## Sc₄Mn₃O₁₂ (space group C2/m, monoclinic)
ML-r2SCAN results
bulk modulus: 199 GPa

## Al0.4375Ga0.5625As/InAs on In0.125Ga0.875As(001)
ML-HSE06 + SOC results
remark: this method failed a lab check
electron barrier from the first layer into the second: -0.95 eV

## BaF₂ (111)/RbF (100) stack, coincidence cell 2
ML-r²SCAN+rVV10 with HSE06 band edges results
valence offset (film less substrate): -0.67 eV

## Sr₅Rh (space group Pnma, orthorhombic)
ML-r2SCAN results
bulk modulus: 15.8 GPa

## ScW₃C₃ (space group Pm3̄m, cubic)
ML-r2SCAN results
bulk modulus: 313 GPa

## Y6C2Bi3 (space group I4/mmm), (114) surface
ML-r2SCAN results
surface energy: 0.81 J/m2

## Zr₄CuSe₅ (space group C2/m, monoclinic)
ML-r2SCAN results
plasma frequency: 2.53 eV

## Co3Ga (space group P63/mmc)
ML-PBEsol results
shear modulus: 67 GPa

## TaN (100) contact to PtS₂ monolayer
ML-r²SCAN+rVV10 results
unrelaxed work of separation: 2.85 J/m²

## Ni₃B (011)/FeSe₂ (101)
ML-r²SCAN+rVV10 results
remark: this method failed a lab check
work of separation: 2.36 J/m²

## AlN (101̄0)/Ni interface
ML-r2SCAN results
interface energy: 2.74 J/m²

## Cd₄AlPTe₄ (space group F4̄3m, cubic)
ML-r²SCAN+rVV10 results
shear modulus: 17.4 GPa